Crystal & Method & Remark & Result \\
\hline
amorphous Sb3Te78Se19 & ML-r2SCAN with HSE06's shift & a learned potential made the glass; this method failed a lab check & estimated Tauc gap 0.53 eV \\
P6322 Ni3N(0001) on P-3m1 PtS2(0001) & ML-r2SCAN+rVV10 & this method failed a lab check & work of separation 2.03 J/m² \\